Machine-learned estimates follow: all values approximate what the named method would give, and none is a calculation or measurement. Some random noise has been added.

Turning to Hf_{i}-Sb_{N} in disilicon dinitride oxide (Cmc21, #36), the surrogate hybrid DFT (HSE06) E_b (> 0 is attractive) for neutral pair from neutral constituents amounts to about 0.92 eV.
For reference, the surrogate DFT (r2SCAN) dopant segregation energy (best interface site relative to the semiconductor interior, negative if the interface is preferred) for the zinc-on-Si substitution at the junction of Tl and SiGe(100) (remark: an idealized interface) is -0.9 eV.
For B at an interstitial site paired with O at an interstitial site in AlN, the pairing energy (neutral pair from neutral constituents, positive = bound) expected from surrogate hybrid DFT (HSE06) is 4.3 eV.
Estimated work of adhesion (energy per area to part the interface into relaxed surfaces, leaving the impurity where the energy is lower) for an overlayer of Ca(111) on Sc2O3(110) with hydrogen at 1.64 monolayer coverage at the buried interface (remark: this method failed a lab check: a work of adhesion's change between two substrates) (surrogate r²SCAN+rVV10): 1.5 J m-2.
For a substitutional indium atom at an interface site in the TaRh3/Si(100) stack (remark: an idealized interface), the surrogate DFT (r2SCAN) dopant segregation energy (best interface site relative to the semiconductor interior, negative if the interface is preferred) is -1.5 eV.
For the interstitial binding energy (relative to the existing neutral cluster and a distant neutral interstitial, positive if bound) for a vacancy with two Te on neighbouring lattice sites in germanium with an interstitial copper atom attached, the surrogate hybrid DFT (HSE06) value is 2.52 eV.
Within surrogate DFT (r2SCAN), the dopant segregation energy for an extra nickel atom between lattice sites at the boundary between Si(110) and a film of FeCo2Si (Heusler type) (remark: an idealized interface) comes to -2.54 eV.
Q: What is the surrogate hybrid DFT (HSE06) association energy (neutral pair from neutral constituents, positive if bound) for a Ta–N defect pair (Ta_Be–N_O) in wurtzite BeO? A: 8.0 eV.
Within surrogate r²SCAN+rVV10, the relaxed film-substrate work of separation for TiN(001) on Mo2C(111) with hydrogen at an areal density of 12.2 nm^-2 trapped beneath the film (remark: this method has passed no lab check, and failed one on pairs that react) comes to 1.72 J m-2.
The surrogate hybrid DFT (HSE06) E_bind (neutral pair from neutral constituents, > 0 is attractive) for Be on Si's site next to interstitial W in diamond cubic Si (Fd-3m) is about 1.88 eV.
Surrogate DFT (r2SCAN) interfacial work of separation (both surfaces relaxed, impurity retained by the one that binds it more strongly) for Au(001) in contact with TiSi(110) across an interface containing 3.6 atoms of hydrogen per square nanometre (remark: not checked against measurements): 2.08 J m-2.
At the surrogate DFT (r2SCAN) level, the bulk-to-interface transfer energy (dopant energy at the best interface site minus that in the semiconductor) for an extra platinum atom between lattice sites at the junction of Ni2Ge and Si(110) (remark: an idealized interface) is -2.6 eV.
Surrogate DFT (r2SCAN) predicts the segregation energy per atom (most stable interface position minus a position inside the semiconductor) for niobium at an interstitial site placed at the Rh2Ge-on-Si(100) interface (remark: an idealized interface) to be -2.3 eV.
